Calculated results with some random noise added

* 2H-tungsten diselenide, phosphorus dopant on a selenium site complexed with a chlorine dopant on a selenium site: approximate HSE06 pairing energy for neutral defects (positive if bound) 1.51 eV
* CuAu-I ordered InGaAs2 [P-4m2], C on As's site next to Te on As's site, an ordered alloy: approximate HSE06 pairing energy for C_{As}′ + Te_{As}• -> (C_{As}–Te_{As})× (positive if bound) 0.28 eV
* HfSiO4 (hafnium orthosilicate) [I4_1/amd, #141], missing hafnium atom complexed with a titanium dopant on a hafnium site: approximate HSE06 (remark: Ti_Hf–v_Hf(-4) may not be converged; v_Hf(-4) may not be converged) pairing energy for Ti_{Hf}× + v_{Hf}′′′′ -> (Ti_{Hf}–v_{Hf})′′′′ (positive if bound) 0.75 eV
* ordered Hf0.5Zr0.5O2 [Pc, #7], yttrium dopant on a zirconium site complexed with a tantalum dopant on a hafnium site, an ordered alloy: approximate HSE06 pairing energy for Ta_{Hf}• + Y_{Zr}× -> (Ta_{Hf}–Y_{Zr})• (positive if bound) -0.07 eV
* hexagonal gallium(III) nitride, silicon dopant on a gallium site complexed with a manganese dopant on a gallium site: approximate HSE06 pairing energy for E_F at the CBM (positive if bound) 0.47 eV
* zinc-blende gallium(III) phosphide [F-43m, #216], hydrogen at an interstitial site complexed with a tellurium dopant on a phosphorus site: approximate HSE06 pairing energy for Te_{P}• + H_{i}′ -> (Te_{P}–H_{i})× (positive if bound) 0.97 eV
* ZB indium(III) phosphide, sulfur dopant on a phosphorus site complexed with an oxygen dopant on a phosphorus site: approximate HSE06 (remark: the host may rearrange around O_P–S_P(0)) pairing energy for E_F at the CBM (positive if bound) 0.24 eV
* diamond-cubic germanium, substitutional silicon impurity complexed with a substitutional phosphorus impurity: approximate HSE06 pairing energy for E_F at the VBM (positive if bound) 0.03 eV
* α-quartz SiO2 [P3221], Ge on Si's site next to interstitial K: approximate HSE06 (remark: the host may rearrange around Ge_Si–K_i(-1); the host may rearrange around K_i(-1)) pairing energy for Ge_{Si}× + K_{i}′ -> (Ge_{Si}–K_{i})′ (positive if bound) 3.03 eV
* 4H-silicon carbide [P6_3mc, #186], beryllium dopant on a silicon site complexed with an arsenic dopant on a silicon site: approximate HSE06 pairing energy for As_{Si}• + Be_{Si}′ -> (As_{Si}–Be_{Si})× (positive if bound) 0.31 eV
* InGaZnO4 (IGZO) [P2/m, #10], hafnium dopant on an indium site complexed with an aluminum dopant on a zinc site, an ordered alloy: approximate HSE06 pairing energy for neutral defects (positive if bound) 0 eV
* α-aluminum oxide, missing aluminum atom complexed with a carbon dopant on an aluminum site: approximate HSE06 (remark: C_Al–v_Al(-4) may not be converged; v_Al can rearrange into a lower defect) pairing energy for C_{Al}′ + v_{Al}′′′ -> (C_{Al}–v_{Al})′′′′ (positive if bound) -0.29 eV
* zinc-blende GaAs [F-43m], Cu on Ga's site next to a vacancy of As: approximate HSE06 (remark: v_As can rearrange into a lower defect) pairing energy for E_F at midgap (positive if bound) 1.21 eV
* 2H-aluminum nitride, zinc dopant on an aluminum site complexed with a magnesium dopant on an aluminum site: approximate HSE06 pairing energy for Mg_{Al}× + Zn_{Al}• -> (Mg_{Al}–Zn_{Al})• (positive if bound) 0.22 eV
* cassiterite (stannic oxide), indium dopant on a tin site complexed with a fluorine dopant on an oxygen site: approximate HSE06 pairing energy for F_{O}• + In_{Sn}′ -> (F_{O}–In_{Sn})× (positive if bound) 0.71 eV
* C-type yttria, silicon dopant on an yttrium site complexed with a nitrogen dopant on an oxygen site: approximate HSE06 pairing energy for N_{O}′ + Si_{Y}• -> (N_{O}–Si_{Y})× (positive if bound) 0.94 eV
* gallium antimonide-I, hydrogen at an interstitial site complexed with hydrogen at an interstitial site: approximate HSE06 pairing energy for E_F at midgap (positive if bound) 1.64 eV
* polar orthorhombic hafnia [Pca2_1, #29], missing hafnium atom complexed with a silicon dopant on a hafnium site: approximate HSE06 (remark: Si_Hf–v_Hf(-4) may not be converged; v_Hf(-4) may not be converged; v_Hf can rearrange into a lower defect) pairing energy for E_F at midgap (positive if bound) 1.5 eV
* monoclinic zirconium dioxide [P2_1/c, #14], missing oxygen atom complexed with a hafnium dopant on a zirconium site: approximate HSE06 pairing energy for neutral defects (positive if bound) 0.11 eV
* rutile GeO2 [P42/mnm], N on O's site next to interstitial H: approximate HSE06 (remark: N_O–H_i(+6) can rearrange into a lower defect; N_O–H_i(+6) may not be converged; the host may rearrange around N_O–H_i(+6); N_O(+5) can rearrange into a lower defect; N_O(+5) may not be converged; the host may rearrange around N_O(+5)) pairing energy for E_F at the VBM (positive if bound) -0.94 eV
* hexagonal lanthana, hydrogen at an interstitial site complexed with a missing lanthanum atom: approximate HSE06 (remark: the host may rearrange around v_La–H_i(+1); the host may rearrange around v_La(0)) pairing energy for Fermi level at the host's own trapped hole's level (positive if bound) 1.27 eV
* cubic scandia [Ia-3, #206], zirconium dopant on a scandium site complexed with a silicon dopant on a scandium site: approximate HSE06 pairing energy for Si_{Sc}′ + Zr_{Sc}× -> (Si_{Sc}–Zr_{Sc})′ (positive if bound) 0.28 eV
* diamond cubic Si [Fd-3m], Bi on Si's site next to interstitial Ni: approximate HSE06 pairing energy for Bi_{Si}• + Ni_{i}× -> (Bi_{Si}–Ni_{i})• (positive if bound) -0.02 eV
* beta-gallium(III) oxide [C2/m, #12], hafnium dopant on a gallium site complexed with a hafnium dopant on a gallium site: approximate HSE06 pairing energy for neutral defects (positive if bound) -0.8 eV